Estimates, from a fitted model

# ML-estimated volume per atom [Å³ per atom]; ML-estimated thermal conductivity [W/(m K)]; ML-estimated Debye temperature Θ_D [K]; ML-estimated T_m [kelvin]
Se3Br7, 33 0.8 116 360
Rb3P2H3O12, 14.6 0.9 248 600
LuBr3, 33 1.5 136 1200
C4Re2O, 10.4 33 507 2200
Ti4SBr4, 22 1.3 234 1200
Cs3SiTa2Se11 (Cc), 31 0.52 139 1000
Ta2S3O14, 12.7 4.5 362 1000
FeIO, 21 4.4 211 1100
KClTe3S2O4F6, 18.7 0.8 178 510
F24H15O4Sb12, 14.2 0.9 206 460
Cs2HS2NO6, 17.5 0.9 204 690
Pb2Ga2S5, 24 1.0 211 1100
K2VTe4Ag, 34 0.63 128 860
Ag2GaSm, 20 19 207 1300
MoO5Sr2, 14.8 1.9 367 1700
BSbIr, 15.5 23 312 1500
RuAl3La (Pm-3n), 18.9 6.0 351 1600
CsO2Y (Pnma), 18.7 2.2 324 2000
TmH2BrO2, 12.6 1.8 303 990
RhMgYb, 20 22 210 1100
K3Mg5Cl3F10, 15.9 2.8 429 1200
CoSb7, 26 4.2 225 770
BeCaH4, 9.9 6.5 617 980
Fe10H8PtN2Cl2F2, 10.8 2.6 338 940